Machine-learning estimates for known or invented materials (not first-principles results):

Formula, Theory, Hole mass (in the ab plane) [m_e]
zircon-type YbAsO4, ML-r²SCAN, 11